- Rb4GeSnS6 (space group No. 8): ML-r2SCAN+rVV10 estimated VBM–CBM gap 2.69 eV
- melt-quenched amorphous Ge55Se45 (at.%): ML-r2SCAN+D3 (remark: a learned potential made the glass) formation energy -0.08 eV atom⁻¹
- HfSiS–1L zirconium diselenide interface: ML-r2SCAN+rVV10 unrelaxed work of separation W_sep 0.27 J m-2
- Pt3Sn(111) on TiO2(101) (rutile structure): ML-r2SCAN+rVV10 with HSE06 band edges Schottky barrier to the conduction band 0.62 eV
- Cs2AgSbTe4 (space group No. 121): ML-HSE06 estimated VBM–CBM gap 0.93 eV
- Cu3Co2ScSe6 (space group No. 12): ML-r2SCAN formation energy per atom -0.52 eV atom⁻¹
- RbKAlSe2S (space group No. 12): ML-r2SCAN+rVV10 estimated VBM–CBM gap 2.01 eV
- B2 YAg (110) surface: ML-r2SCAN γ_surf 1.07 J m-2
- monolayer ZrS2 on Ta2Se: ML-r2SCAN+rVV10 with HSE06 band edges (remark: this method failed a lab check) Schottky barrier to the conduction band 0.26 eV
- amorphous Nb61Y30Pb9 oxide: ML-r2SCAN (remark: a learned potential made the glass) static relative permittivity 22.1
- amorphous Sr73Al27 oxynitride with 32% N: ML-r2SCAN+rVV10 (remark: a learned potential made the glass) formation energy -2.35 eV atom⁻¹
- NiSbO(AsO4)2 (space group Cc): ML-r2SCAN+U effective mass of holes 7.4 m₀
- Cu2CdSiTeSe3 (space group No. 8), T/K = 300: ML-r2SCAN lattice thermal conductivity κ_pure of isotopically pure material 3.2 W/mK
- K2NaMnH6 (space group No. 225): ML-r2SCAN shear modulus 17.3 GPa
- AgPt2S4 (space group No. 10), diffusion of interstitial Ag, ion charge: 2, path: the easiest: ML-r2SCAN on a learned potential's paths activation energy for migration 0.24 eV
- Na4WO5 (space group No. 63): ML-r2SCAN+rVV10 shear modulus 39.7 GPa